Properties predicted by machine learning (not calculations)

ML-r²SCAN run on Cs2Sn(OH)6 in #14, (011) slab, from the bulk band edges finished: ionization potential (IP) = 5.4 eV